| Crystal | Symmetry | Case | Functional | Remark | Charge-state transition level (+1/0) referenced to the VBM [eV] |
|---|---|---|---|---|---|
| rhombohedral NdKSe2 | #166 | Nd-on-K antisite defect (Nd_K) | ML-r²SCAN+rVV10 with HSE06 band edges | further charges may be stable; 4f levels left out | 2.60 |
| orthorhombic ZnCu2GeSe2S2 | #31 | Cr-for-Cu substitution (Cr_Cu) | ML-r²SCAN with HSE06 band edges | further charges may be stable | 0.74 |
| rhombohedral Cd4MgS5 | #160 | Hf-for-Cd substitution (Hf_Cd) | ML-r²SCAN+rVV10 with HSE06 band edges | further charges may be stable | 2.31 |
| SiIrSe | P21 | Si vacancy | ML-DFT-HSE06 | further charges may be stable | 0.37 |
| Mg32ZnPd2S35 | P-31m | interstitial S | ML-r²SCAN+rVV10 with HSE06 band edges | further charges may be stable | 0.47 |
| monoclinic zinc pyrovanadate | #15 | H interstitial defect (H_i) | ML-DD-RSH-CAM | further charges may be stable | 2.57 |
| trigonal Mg2BaAs2 | #164 | O-for-As substitution (O_As) | ML-r²SCAN+rVV10 with HSE06 band edges | further charges may be stable | 1.46 |
| fluorite calcium difluoride | - | Zr-for-F substitution (Zr_F) | ML-DD-RSH-CAM | further charges may be stable | 8.07 |
| trigonal dicobalt trioxide | #164 | Ni-for-Co substitution (Ni_Co) | ML-r²SCAN with HSE06 band edges | further charges may be stable | 1.00 |
| cubic barium monotelluride | #225 | La-for-Ba substitution (La_Ba) | ML-DFT-HSE06 | further charges may be stable | 2.32 |
| CuAl2SbO6 | C2/m | Al vacancy | ML-DFT-HSE06 | further charges may be stable | 0.05 |
| orthorhombic InBiBa2S5 | #36 | Cl-for-S substitution (Cl_S) | ML-DFT-HSE06 | further charges may be stable | 2.20 |
| Ba2YNbO6 | P21/c | Tm on Y's site | ML-r²SCAN with HSE06 band edges | further charges may be stable; 4f levels left out | 0.72 |
| cubic aluminium arsenide | #216 | N-for-Al substitution (N_Al) | ML-DD-RSH-CAM | further charges may be stable | 0.82 |
| TlPt2Se3 | P-3m1 | Br on Se's site | ML-DFT-HSE06 | further charges may be stable | 0.60 |
| Ag2HgGeTeS3 | Cm | Cd on Ag's site | ML-DFT-HSE06 | further charges may be stable | 0.86 |